Estimated by a model fitted to DFT

With estimated r2SCAN+rVV10, we obtain for monoclinic MoO2(010) deposited on VN(100) a separation work of 1.34 J/m2.
Calculations on ZrPtGe(001) deposited on Ta2O5(110) with estimated r2SCAN+rVV10 (remark: this method failed a lab check: work of separation) yield a separation work of 1.53 J/m2.
With estimated r2SCAN+rVV10, we obtain for P4/mmm PdHg(101) on R-3m TlSbTe2(11-20) (remark: this method failed a lab check: work of separation) a separation work of 0.92 J/m2.
Calculations on monoclinic BiVO4(010) deposited on Ba2HfS4(001) with estimated r2SCAN+rVV10 yield a separation work of 0.92 J/m2.
With estimated r2SCAN+rVV10, we obtain for TaB2(10-12) deposited on Co2B(110) a separation work of 4.1 J/m2.
Calculations on Fm-3m Pt(111) on P42/mnm GeO2(100) with estimated r2SCAN+rVV10 (remark: this method failed a lab check: work of separation) yield a separation work of 0.69 J/m2.
With estimated r2SCAN+rVV10, we obtain for CuAu(001) deposited on YGe(010) a separation work of 3.3 J/m2.
Calculations on Te(10-10) deposited on Te2SO7(010) with estimated r2SCAN+rVV10 yield a separation work of 0.18 J/m2.